Surrogate-model predictions

P4132 Mo3Al2C(110) on F-43m GaAs(110) by ML-predicted r2SCAN+rVV10 (remark: this method failed a lab check: work of separation) -> work of separation 2 J/m²
LaRhO3(110) [Pnma]/GaAs(110) [F-43m] junction by ML-predicted r2SCAN+rVV10 -> work of separation 1.1 J/m²
R3m NiS(10-11) on I4/mmm In(101) by ML-predicted r2SCAN+rVV10 -> work of separation 1.4 J/m²
Al2O3(0001) (corundum structure)/Sr(001) interface by ML-predicted r2SCAN+rVV10 (remark: this method failed a lab check: a work of adhesion's change between two substrates) -> work of separation 1.7 J/m²